# Properties predicted by machine learning for materials that may not exist (not calculations)

| compound | space group | method | SOC-induced spin-splitting parameter α (conduction band) [eV Å] |
|---|---|---|---|
| K2ZrTeSe2 | Cmcm | ML-r²SCAN + SOC | 0.000 |